Within ML-r2SCAN+rVV10 shifted to the HSE06 gap, C6S4I4 (space group P-4m2, #115) is found to have an optical anisotropy Δn (589 nm) of 0.44.
ordered Sr0.5Ba0.5TiSnO5 (space group P-1, #2) was studied in ML-DFT-r2SCAN, where its vibrational Helmholtz energy A_vib at 298 K equals 35 meV per atom.
Within ML-DFT-r2SCAN, In5Pd3 (space group Cmmm, #65) is found to have a lowest bulk plasmon energy of 11.8 eV.
Within ML-HSE06 + spin-orbit coupling, the Ge/AlAsSb (Sb fraction 0.8125) interface on In0.9375Ga0.0625P(001) is found to have a predicted energy gap of Ge of 0.328 eV.
BaCo3O(PO4)3 (space group P1, #1) was studied in ML-r2SCAN+U, where its separation of the two highest valence bands in the VBM spin channel equals 0.042 eV.
C4H6HgN8S2 (space group P2_1/c, #14) was studied in ML-r2SCAN + spin-orbit coupling, where its r2SCAN gap with SOC equals 3.02 eV.
Within ML-r2SCAN+rVV10 shifted to the HSE06 gap, CsLaZnSe3 (space group Cmcm, #63) is found to have a predicted absorption onset relative to the band gap of 0.110 eV.
TiZr5 (space group P-62m, #189) was studied in ML-DFT-r2SCAN, where its Young's modulus E equals 118 GPa.
Ca2MgSnCl8 (space group P2/m, #10) was studied in ML-r2SCAN + spin-orbit coupling, where its conduction-electron spin splitting equals 0.0 meV.
Within ML-r2SCAN+rVV10, Cs4ZrTe4 (space group P4_2/nmc, #137) is found to have a cohesive energy E_c of 3.38 eV atom⁻¹.
Within ML-HSE06 + spin-orbit coupling, the InAs/AlPSb (Sb fraction 0.5625) interface on GaAs(001) is found to have a predicted energy gap of InAs of 0.341 eV.
Within ML-HSE06 + spin-orbit coupling, InAs/In0.375Ga0.625P on Al0.8125Ga0.1875Sb(001) is found to have a predicted energy gap of InAs of 0.227 eV.
Within ML-r2SCAN+rVV10, PdSiTe4 (space group P2/m, #10) is found to have an ε″ (interband, 5 eV) of 5.66.
InYN2 (space group I-42d, #122) was studied in ML-DFT-r2SCAN, where its reflectivity below the band gap equals 0.182.
Within ML-r2SCAN+rVV10, C2H2SbNF4 (space group P2_1, #4) is found to have a predicted hydrostatic deformation potential of the gap (dE_g/dlnV) of 2.00 eV.
HfScCu6Rh4 (space group R-3m) was studied in ML-DFT-r2SCAN, where its stiffness matrix element C12 equals 138 GPa.
SrRu2Zn9 (space group P6/mmm, #191) was studied in ML-DFT-r2SCAN, where its reflectance (λ = 550 nm) equals 54.3 %.
Within ML-r2SCAN+rVV10, Sn4Ge4SbS7 (space group P3, #143) is found to have a vibrational Helmholtz energy A_vib at 50 K of 29.2 meV per atom.
Within ML-DFT-HSE06, ordered Na0.5Li0.5SnBr3 (space group R3, #146) is found to have a predicted direct gap E_g,dir with spin-orbit coupling included of 3.34 eV.
La3Al2Zn5Cu14 (space group Cmmm, #65) was studied in ML-DFT-r2SCAN, where its bulk modulus equals 105 GPa.
Within ML-DFT-r2SCAN, Ni3RuSi2 (space group C2/m, #12) is found to have an ε″ (interband, 1.25 eV) of 31.7.
amorphous Hf70Ti26Nb4 oxide was studied in ML-r2SCAN+rVV10 (remark: a learned potential made the glass), where its average cation CN equals 6.24.
K5SiP3 (space group Pnma, #62) was studied in ML-r2SCAN + spin-orbit coupling, where its spin-splitting coefficient α for conduction electrons equals 0.0000 eV Å.
SrTa2O6(100) (Pnma) with a Sr2NBr(10-14) (R-3m) overlayer was studied in ML-r2SCAN+rVV10, where its shortest nearest-neighbour distance across the interface equals 2.13 Å.